Estimates, from a fitted model

Each compound, then its ML-estimated E_g [electron volts]
AsGeRu: 0.57
Cu0.05TiS1.99Se0.01: 0.60
In3AgSe5: 1.17
Cd2SnGeP4 (I-4): 1.43
In0.78Ni0.22TaO4: 4.09
Li0.8Ni0.2CdP: 1.06
LiSrBi: 0.69
Li8RuO6 (R-3): 1.36
Zn0.97Ni0.03S: 3.51
Sr0.75Ca2.25Cu2Cl2O4: 1.47
SrTlSbS3: 1.95
Sc0.12Ga0.88N: 3.48
NaGeS3 (P-1): 2.73
InBMg9O12: 5.44
CuBi0.95As0.05SCl2: 1.32
K2CoPSe4: 1.77
Y2Cd0.25Zn0.75Se4: 1.85
Cd1.8Cu3Hg0.2In3S8: 1.56
Al0.99Ga0.01As0.559Sb0.441: 1.67
BaTi(AsO4)2 (C2/m): 3.31
Sc0.99Eu0.01PO4: 7.06
Cd2Te2PbO8: 3.11
In0.22Ga0.78As: 1.12
RbNbS2O7: 3.77